Estimated by a model fitted to DFT

P63/mmc Ti2AlN(0001) on Pmc21 AlInN2(100) [wurtzite (11-20)]
functional: surrogate r²SCAN+rVV10
remark: this method failed a lab check: work of separation
work of interfacial separation: 3.8 J m⁻²

LaNbO₄(22-1) on MgBr₂(0001)
functional: surrogate r²SCAN+rVV10
work of interfacial separation: 0.32 J m⁻²